According to ML-r2SCAN meta-GGA, PtIrO2 (space group R-3m) has a transverse elastic wave velocity v_t of 2.31 km s⁻¹. According to ML-r2SCAN meta-GGA, Mg3CoRu2 (space group P4/mmm, #123) has a transverse elastic wave velocity v_t of 2.98 km s⁻¹. At the ML-r2SCAN meta-GGA level, Ta4Sn6PdRh9 (space group I4/mmm, #139) shows a transverse elastic wave velocity v_t of 2.26 km s⁻¹. At the ML-r2SCAN meta-GGA level, Y4Zr3Ta4C8 (space group C2/m, #12) shows a transverse elastic wave velocity v_t of 3.49 km s⁻¹. At the ML-r2SCAN meta-GGA level, Yb4Rh7Sb6 (space group Im-3m, #229) shows a transverse elastic wave velocity v_t of 2.41 km s⁻¹. According to ML-r²SCAN+rVV10, InSbSe (space group Pm) has a transverse elastic wave velocity v_t of 1.45 km s⁻¹. At the ML-r²SCAN+U level, CrVMoO6 (space group C2/c) shows a transverse elastic wave velocity v_t of 4.47 km s⁻¹. According to ML-r2SCAN meta-GGA, SrSb2F12 (space group P1, #1) has a transverse elastic wave velocity v_t of 1.42 km s⁻¹.